Rb3Y2Cl9: ML-estimated lattice thermal conductivity κ_L = 0.97 W/(m K)

SiSbAs3 is described by an ML-estimated lattice thermal conductivity of 2.20 W m⁻¹ K⁻¹.